Neural-network predictions for possibly hypothetical materials (not first-principles results):

| formula | symmetry | theory | remark | result |
|---|---|---|---|---|
| Cd$_{2}$HgF$_{6}$ | P$\bar{3}$m1, trigonal | ML-DFT (r2SCAN) | - | electronic contribution to the dielectric constant from r2SCAN 2.9 |
| Ir$_{5}$Zr$_{4}$Y | P4/mmm, tetragonal | ML-DFT (r2SCAN) | - | predicted band gap 0.0 eV |
| Cr$_{3}$CdP$_{3}$ | Imm2, orthorhombic | ML-DFT (r2SCAN) | - | compression modulus 71 GPa |
| AlGa$_{2}$SbP$_{3}$H$_{3}$ | Cmc2$_{1}$, orthorhombic | ML-HSEsol | without LO-TO splitting | highest Γ-point phonon frequency 2079 cm⁻¹ |